A fitted model's guesses for known or invented materials.

When the interface between crystalline Zr3TaN4 and alumina, interfacial oxygen 7 nm⁻² is calculated with ML-r2SCAN (remark: a learned potential made the glass; this method failed a lab check), the Φm,eff is 4.71 eV.

We ran ML-r2SCAN+rVV10 on a-Si–Al–P–O (24.3 at.% Si, 6.1 at.% Al, 3.4 at.% P and 66.2 at.% O) (remark: a learned potential made the glass) and found that its Young's modulus of elasticity is 69 GPa.

When a (110) slab of CsW2(PO2)F14 (Pa-3, #205) is calculated with ML-r2SCAN+rVV10, the IP is 9.34 eV.

We ran ML-r2SCAN on Sc3Mn2SnIr11Rh3 (Fdd2, #43) and found that its ΔHf is -0.52 eV per atom.

When Ca2InWO6 (P-1, #2) is calculated with ML-r2SCAN+U, the CBM effective mass is 2.08 m0.

When SrIr3Ga2 (P6/mmm) is calculated with ML-r2SCAN, the shear modulus μ is 84 GPa.

We ran ML-r2SCAN, quasi-harmonic to first order on NaLi2Ca3LaP11 (Cm, #8) and found that its αV/3 at 300 K (r2SCAN) is 16.1 ppm/K.

When Hf and Ti on each other's sites in Hf5TiCu6 (Immm, #71) (charge: 0) is calculated with ML-r2SCAN, the close anti-site pair energy is -0.07 eV.

When an O vacancy defect in Ba6Nb4ZnCu3PtO22 (Ama2, #40) is calculated with ML-DD-RSH-CAM (remark: further charges may be stable), the ε(0/+1) − Ev is 3.16 eV.

We ran ML-HSE06 on a-Si–Sc–O–N (35.2 at.% Si, 2.2 at.% Sc, 40 at.% O and 22.5 at.% N) (remark: a learned potential made the glass) and found that its predicted bandgap with tail states is 4.30 eV.

We ran ML-r2SCAN on the interface between Cd3Al and hafnium silicate (remark: a learned potential made the glass; this method failed a lab check) and found that its Φm,eff is 3.98 eV.

We ran ML-r2SCAN on Na2SrTiO4 (P3121, #152) and found that its ΔHf is -2.74 eV per atom.